Calculated results with some random noise added

At the approximate HSE06 level, an O vacancy in Hf0.5Zr0.5O2 in hafnia's polar orthorhombic form, with Hf and Zr in alternate (001) planes shows a transition level above valence band (+2/+1) of 3.82 eV. According to approximate HSE06, Hf at an Al site beside Cl replacing an O atom in alpha-Al2O3 (R-3c) (remark: Cl_O–Hf_Al(0) has rearranged away from the named sites; the host may rearrange around Cl_O–Hf_Al(0); the host may rearrange around Cl_O–Hf_Al(-2)) has a 0/-2 ionization level above the VBM of 7.28 eV. At the approximate HSE06 level, Ba at a site normally held by Hf and substitutional F on the O site on neighbouring sites in monoclinic HfO2 (P21/c) (remark: the host may rearrange around Ba_Hf–F_O(+2); a lower state of Ba_Hf–F_O(+2) may be missing; the host may rearrange around Ba_Hf–F_O(+1)) shows a thermodynamic +2/+1 level above the valence band of 0.97 eV. According to approximate HSE06, the Mg_Si substitutional defect and the Ga_Si substitutional defect side by side in α-quartz SiO2 has a ε(0/-1) referenced to the valence band edge of 2.35 eV. According to approximate HSE06, the 1NN complex of Al on the B sublattice with Al on the B sublattice in bulk hexagonal BN (remark: Al_B–Al_B(0) has rearranged away from the named sites) has a transition level above valence band (+1/0) of 0.16 eV. According to approximate HSE06, Mg on the Si sublattice in the first coordination shell of Si on the C sublattice in 4H-SiC (P63mc) has a E(-1/-2) − E_VBM of 2.38 eV. At the approximate HSE06 level, the C_O substitutional defect immediately neighbouring W substituting for In in bixbyite In2O3 (remark: C_O–W_In(+7) has rearranged away from the named sites; the host may rearrange around C_O–W_In(+7); C_O–W_In(+7) may not be converged; C_O–W_In(+6) has rearranged away from the named sites; the host may rearrange around C_O–W_In(+6); C_O–W_In(+6) may not be converged; a level of C_O–W_In may be missing) shows a +7/+6 level relative to the VBM of 1.02 eV. At the approximate HSE06 level, the Te_As-H_i pair in zinc-blende AlAs (F-43m) (remark: Te_As–H_i(+2) is lower with its parts further apart) shows a ε(+2/0) referenced to the valence band edge of -0.15 eV. At the approximate HSE06 level, P on N's site next to a vacancy of Ga in wurtzite GaN (P63mc) (remark: P_N–v_Ga(0) can rearrange into a lower defect; P_N–v_Ga can rearrange into a lower defect) shows a transition level for 0/-1 relative to the VBM of 1.46 eV. At the approximate HSE06 level, F at a site normally held by O next to a vacancy on the Hf sublattice in hafnon, HfSiO4 shows a transition level above valence band (-1/-3) of 2.23 eV. At the approximate HSE06 level, Ca on Zr's site next to a vacancy of O in monoclinic ZrO2 (P21/c) shows a 0/-1 charge-state transition energy above the VBM of 4.29 eV. At the approximate HSE06 level, antimony at a silicon site paired with a silicon interstitial in c-Si shows a thermodynamic +3/+2 level above the valence band of 0.75 eV.